| Compound | Symmetry | Case | Method | Remark | Result |
|---|---|---|---|---|---|
| Al<sub>3</sub>Mg on top of a-ZrO<sub>2</sub> | - | - | ML-r²SCAN | a learned potential made the glass | ideal work of separation with unrelaxed surfaces 2.0 J/m² |
| CaAu3Al2 | Pnma | (100) surface | ML-r²SCAN | - | electron work function 3.4 eV |
| Mg<sub>2</sub>LaMoO<sub>5</sub>N | Cmc2<sub>1</sub> | - | ML-r²SCAN | - | formation energy from the elements -2.6 eV/atom |
| amorphous Ga–Zn–Se (15 at.% Ga, 6 at.% Zn and 79 at.% Se) | - | - | ML-r2SCAN+rVV10 | a learned potential made the glass | dens. 4.5 g/cm^3 |
| ordered Cd<sub>0.5</sub>Zn<sub>0.5</sub>SiAs<sub>2</sub> | I-4 | single Cd ↔ Zn site swap, charge: 0 | ML-r²SCAN | - | total energy change on exchanging the positions of two nearby atoms 0.0 eV |
| MgIn<sub>4</sub>As<sub>4</sub>S | R3m | - | ML-r²SCAN | - | effective mass (holes) 0.5 mₑ |
| As<sub>2</sub>Se<sub>3</sub> (010)/Y<sub>2</sub>O<sub>3</sub> (110) junction | - | - | ML-r2SCAN+rVV10 with HSE06 band edges | - | hole barrier from As<sub>2</sub>Se<sub>3</sub> into Y<sub>2</sub>O<sub>3</sub> 1.4 eV |
| Sr<sub>2</sub>AuIn | Im-3m | - | ML-r²SCAN | - | Drude plasma frequency 4.9 eV |
| TlAlSi3O8 | P-1 | - | ML-r²SCAN | - | shear elastic modulus 29 GPa |
| La<sub>2</sub>AlSi (001) | P4/mmm | - | ML-r²SCAN | - | surface energy σ 0.9 J/m² |
| P2AlN | P63/mmc | (20-21) surface | ML-GGA-PBEsol | - | surface energy σ 0.9 J/m² |
| SrPt<sub>5</sub>In<sub>2</sub> | Immm | - | ML-r²SCAN | - | Drude plasma frequency 4.2 eV |
| Fm-3m NaCl(100) on P6/mmm LaCu2(0001) | - | - | ML-r2SCAN+rVV10 | this method failed a lab check | ideal work of separation (W<sub>sep</sub>) 0.5 J/m² |
| amorphous MgBAlO<sub>x</sub> (Mg:B:Al = 56:23:21) | - | - | ML-r²SCAN | a learned potential made the glass | static dielectric constant ε<sub>0</sub> 8 |
| Ta<sub>2</sub>Se (001) grown on TeO<sub>2</sub> (100) | - | - | ML-r2SCAN+rVV10 | this method failed a lab check | ideal work of separation (W<sub>sep</sub>) 0.3 J/m² |
| CuZn (110) in contact with LaInO<sub>3</sub> (001) (orthorhombic perovskite type) | - | - | ML-r2SCAN+rVV10 | this method failed a lab check | separation work 1.4 J/m² |